Estimates from a network trained on simulations

When amorphous Y80Nb20 is calculated with ML-r2SCAN (remark: a learned potential made the glass), the energy of formation ΔEf is 0.22 eV atom⁻¹.
We ran ML-r2SCAN on Cr2Sn2IBrO12 (P4mm) and found that its electron effective mass is 1.74 m0.